Approximate values from a learned model for materials that may not exist.

We ran ML-r2SCAN+rVV10 on the (10-1) surface of Cs3K2V5Pd5O20 (P2) and found that its valence band maximum below the vacuum level is 4.4 eV.
We ran ML-DFT (r2SCAN) on ErYS3 (P21/m) and found that its shear elastic modulus is 36 GPa.
We ran ML-DFT (r2SCAN) on amorphous SnInGeOx (Sn:In:Ge = 45:44:11) (remark: a learned potential made the glass) and found that its ε(0) is 15.
When a dilute Si solute in Ru (P63/mmc) is calculated with ML-DFT (r2SCAN), the E_sol relative to the pure solute element is -0.5 eV.
When rhombohedral Ga2O7Sb2Sr (No. 155) is calculated with ML-hybrid DFT (HSE06), the estimated band gap Eg is 4.4 eV.
We ran ML-DFT-PBEsol on hexagonal intermetallic MnPtAl (No. 194) and found that its intrinsic resistivity at 300 K is 12 μΩ cm.
We ran ML-DFT (r2SCAN) on Na2Zn2Ti2O7 (Ama2) (at 300 K) and found that its lattice thermal conductivity without isotope scattering is 2.9 W/m-K.
When hexagonal Cl3La3O6Re (No. 176) is calculated with ML-r2SCAN+rVV10, the conduction-band effective mass is 6 mₑ.
When hexagonal Au4InSb3 (gold indium antimonide) (No. 187) is calculated with ML-r2SCAN+rVV10, the shear elastic modulus is 20 GPa.
We ran an ML model of a learned potential on amorphous Al-Ge-O-N (cation ratio Al:Ge = 66:34, N/(N+O) = 0.32) and found that its mass density ρm is 3.4 g/cm^3.
When amorphous As–Te–S (31 at.% As, 47 at.% Te and 22 at.% S) is calculated with ML-r2SCAN+D3 (remark: a learned potential made the glass), the E_form is 0.1 eV/atom.
We ran ML-r2SCAN with HSE06 band edges on Na vacancy in Na6BaCl8 (P21/c) (in the growth that favours it most) (remark: further charges may be stable) and found that its formation energy (EF = Eg/2) is -0.2 eV.
When a (010)-oriented surface of monoclinic Dy2Mo3O12 (dysprosium molybdenum oxide) (No. 15) is calculated with ML-DFT (r2SCAN) (remark: 4f levels left out), the valence band maximum below the vacuum level is 8.2 eV.
We ran ML-DFT (r2SCAN) on Ca3La2ZnPt16 (I4/mmm) and found that its intrinsic resistivity at 300 K is 34 μΩ cm.
When orthorhombic B4H16InK (No. 70) is calculated with ML-DFT (r2SCAN), the effective mass of a hole (m*h) is 4 mₑ.
We ran ML-DFT (r2SCAN) on rhombohedral Pb4CdF10 (lead cadmium fluoride) (No. 166) and found that its conduction-band effective mass is 1.0 mₑ.